Machine-learning estimates, not calculations

crystal	theory	remark	result
AuCu3-type TmIn3 (110) deposited on hexagonal beryllium oxide (11-20)	estimated r2SCAN+rVV10	this method failed a lab check: work of separation	work of separation per unit area 0.77 J m⁻²
fcc palladium (110) deposited on orthorhombic Nb2B3 (010)	estimated r2SCAN+rVV10	-	work of separation per unit area 4.55 J m⁻²
nickel (001)/lanthanum phosphate (001) interface	estimated r2SCAN+rVV10	this method failed a lab check: a work of adhesion's change between two substrates	interface separation energy 1.14 J m⁻²
hexagonal palladium silicide (0001) deposited on AuCu3-type TmIn3 (110)	estimated r2SCAN+rVV10	-	work of separation per unit area 2.45 J m⁻²
rhombohedral LaCuO2 (01-12) deposited on hexagonal CaAgAs (10-10)	estimated r2SCAN+rVV10	-	work of separation per unit area 1.09 J m⁻²
trigonal titanium ditelluride (0001) deposited on monoclinic Pt3Si (11-1)	estimated r2SCAN+rVV10	-	work of separation per unit area 1.12 J m⁻²
rock-salt terbium nitride (100) deposited on orthorhombic Rb2PtS2 (011)	estimated r2SCAN+rVV10	-	work of separation per unit area 0.49 J m⁻²
rhombohedral strontium nitride iodide (0001) deposited on orthorhombic YCuS2 (001)	estimated r2SCAN+rVV10	-	work of separation per unit area 0.96 J m⁻²
P4/mbm Ta3B2(111) on P63/mmc NiSb(0001)	estimated r2SCAN+rVV10	-	work of separation per unit area 4.27 J m⁻²
cubic cadmium sulfide (110) deposited on PuBr3-type dysprosium chloride (010)	estimated r2SCAN+rVV10	-	work of separation per unit area 0.18 J m⁻²
orthorhombic hafnium disilicide (021) deposited on rhombohedral Bi4Se3 (0001)	estimated r2SCAN+rVV10	-	work of separation per unit area 0.68 J m⁻²
hexagonal Ta4AlC3 (0001) deposited on cubic LaRh2 (111)	estimated r2SCAN+rVV10	-	work of separation per unit area 3.3 J m⁻²
hexagonal vanadium aluminum carbide (0001) deposited on tetragonal lutetium phosphate (110)	estimated r2SCAN+rVV10	this method failed a lab check: work of separation	work of separation per unit area 1.66 J m⁻²
cubic Ni3Ge (100) deposited on perovskite calcium stannate (010)	estimated r2SCAN+rVV10	this method failed a lab check: work of separation	work of separation per unit area 2.55 J m⁻²
rhombohedral aluminum fluoride (10-11) deposited on zinc-blende aluminum antimonide (111)B	estimated r2SCAN+rVV10	-	work of separation per unit area 0.36 J m⁻²
Pnma Nb2C(011) on I-42m Cu2ZnGeSe4(001)	estimated r2SCAN+rVV10	this method failed a lab check: work of separation	work of separation per unit area 1.91 J m⁻²
tetragonal barium titanate (100) deposited on tetragonal bismuth oxyselenide (103)	estimated r2SCAN+rVV10	-	work of separation per unit area 1.17 J m⁻²
Heusler Co2FeGa (100) deposited on cubic gallium antimonide (100)	estimated r2SCAN+rVV10	this method failed a lab check: work of separation	work of separation per unit area 2.17 J m⁻²
orthorhombic V3B4 (001) deposited on fcc palladium (100)	estimated r2SCAN+rVV10	-	work of separation per unit area 4.64 J m⁻²
cubic LaRu2 (110) deposited on cubic silicon (110)	estimated r2SCAN+rVV10	this method failed a lab check: work of separation	work of separation per unit area 3.8 J m⁻²
Pnma Ru2Si(001) on Fm-3m NdSe(100)	estimated r2SCAN+rVV10	-	work of separation per unit area 2.34 J m⁻²
I41/amd Sn(100) on P63mc InN(11-20)	estimated r2SCAN+rVV10	this method failed a lab check: work of separation	work of separation per unit area 1.58 J m⁻²
bcc lithium (111) deposited on orthorhombic Ti3B4 (001)	estimated r2SCAN+rVV10	-	work of separation per unit area 1.52 J m⁻²
cubic lanthanum monoselenide (100) deposited on fluorite-type PtIn2 (110)	estimated r2SCAN+rVV10	-	work of separation per unit area 1.52 J m⁻²